Neural-network predictions for known or invented materials:

UPt6Cu(110) surface [#123] / ML-DFT-r2SCAN / work function: 4.9 eV
Ni2Sb [#129] / ML-DFT-r2SCAN / estimated band gap: 0.0 eV